Neural-network predictions for known or invented materials (not calculations)

We ran ML-DFT (r2SCAN) on Ga7Sn (Fm-3m) and found that its estimated band gap is 0.00 eV.
We ran ML-DFT (r2SCAN) on the a-ZrO2–crystalline AuPdN2 interface (remark: a learned potential made the glass; this method failed a lab check) and found that its effective work function is 4.51 eV.
When the In6GeTe3Se8 (1-10) surface (P1) is calculated with ML-DFT (r2SCAN), the surface energy is 0.38 J/m2.
We ran ML-DFT (r2SCAN) on CaZnGeO4·H2O (Cc) (at 300 K) and found that its isotopically pure lattice thermal conductivity is 4.6 W/(m K).